Surrogate-model predictions

At the ML-r2SCAN+rVV10 level, P-62m Pd2Si(11-21) on Fm-3m Co(100) shows a work of separation W<sub>sep</sub> of 3.82 J/m².
At the ML-r2SCAN+rVV10 level, orthorhombic MgGeN<sub>2</sub>(100) with a hexagonal FeSn(10-10) overlayer (remark: this method failed a lab check: work of separation) shows a work of separation W<sub>sep</sub> of 1.61 J/m².
According to ML-r2SCAN+rVV10, Bi(0001) on top of Mo<sub>2</sub>B(101) (remark: this method has passed no lab check, and failed one on pairs that react) has a work of separation W<sub>sep</sub> of 1.89 J/m².
At the ML-r2SCAN+rVV10 level, cubic LaRu<sub>2</sub>(111) with a hexagonal Cr<sub>2</sub>AlC(0001) overlayer shows a work of separation W<sub>sep</sub> of 3.12 J/m².